These calculated values have been blurred a little, so none is exact

Calculations on Ga_Al–Hf_Al in α-aluminium oxide with approximate hybrid DFT (HSE06) (remark: some electrons of Ga_Al–Hf_Al(-3) may be the host's own) yield a transition level above valence band (-1/-3) of 7.67 eV. With approximate hybrid DFT (HSE06), we obtain for Cu_Zn–N_O in ZnO (zinc(II) oxide) a transition level above valence band (+2/0) of 0.77 eV. Calculations on Cd_Ga–F_N in GaN (gallium(III) nitride) with approximate hybrid DFT (HSE06) yield a transition level above valence band (+1/-1) of 3.34 eV. With approximate hybrid DFT (HSE06), we obtain for O_P–Vac_P in GaP (gallium(III) phosphide) (remark: the host may rearrange around O_P–v_P(0); O_P–v_P(-1) can rearrange into a lower defect; the host may rearrange around O_P–v_P(-1); O_P–v_P can rearrange into a lower defect) a transition level above valence band (0/-1) of 1.24 eV. Calculations on Be on Si's site next to Mg on Si's site in 4H-SiC (P63mc) with approximate hybrid DFT (HSE06) (remark: Be_Si–Mg_Si(-4) may not be converged) yield a transition level above valence band (-3/-4) of 2.79 eV. With approximate hybrid DFT (HSE06), we obtain for In on Ga's site next to interstitial O in β-Ga2O3 (C2/m) a transition level above valence band (0/-2) of 3.39 eV. With approximate hybrid DFT (HSE06), we obtain for As_Te–As_Te in CdTe (cadmium(II) telluride) (remark: a lower state of As_Te–As_Te(+1) may be missing) a transition level above valence band (+2/+1) of 0.18 eV. Calculations on La on Hf's site next to La on Zr's site in HfZrO4 (Pc) (an ordered alloy) with approximate hybrid DFT (HSE06) (remark: the host may rearrange around La_Hf–La_Zr(+2); the host may rearrange around La_Hf–La_Zr(+1)) yield a transition level above valence band (+2/+1) of 0.44 eV. Calculations on N on O's site next to interstitial H in bixbyite In2O3 (Ia-3) with approximate hybrid DFT (HSE06) (remark: N_O–H_i(+4) may not be converged) yield a transition level above valence band (+4/+3) of 0.97 eV. With approximate hybrid DFT (HSE06), we obtain for Ba on Hf's site next to Ca on Hf's site in monoclinic HfO2 (P21/c) (remark: the host may rearrange around Ba_Hf–Ca_Hf(-2)) a transition level above valence band (-2/-4) of 2.27 eV. Calculations on C on O's site next to P on Si's site in alpha-quartz SiO2 (P3221) with approximate hybrid DFT (HSE06) (remark: C_O–P_Si(-1) is lower with its parts further apart) yield a transition level above valence band (0/-1) of 5.19 eV. Calculations on Ca on La's site next to F on O's site in rhombohedral LaAlO3 (R-3c) with approximate hybrid DFT (HSE06) yield a transition level above valence band (+1/0) of 0.26 eV. With approximate hybrid DFT (HSE06), we obtain for Ga_As–N_As in GaAs (gallium(III) arsenide) (remark: at or just beyond a band edge in HSE06) a transition level above valence band (+2/+1) of 0.21 eV. Calculations on C on Si's site next to Ge on Si's site in β-Si3N4 (P63/m) with approximate hybrid DFT (HSE06) (remark: the host may rearrange around C_Si–Ge_Si(-4); some electrons of C_Si–Ge_Si(-4) may be the host's own; C_Si–Ge_Si(-4) may not be converged) yield a transition level above valence band (-2/-4) of 4.95 eV. Calculations on S_P–Vac_P in InP (indium(III) phosphide) with approximate hybrid DFT (HSE06) (remark: the host may rearrange around S_P–v_P(0)) yield a transition level above valence band (+2/0) of 0.59 eV. Calculations on Mg_Zr–Ti_Zr in monoclinic zirconium oxide with approximate hybrid DFT (HSE06) (remark: the host may rearrange around Mg_Zr–Ti_Zr(+1)) yield a transition level above valence band (+1/0) of 0.39 eV.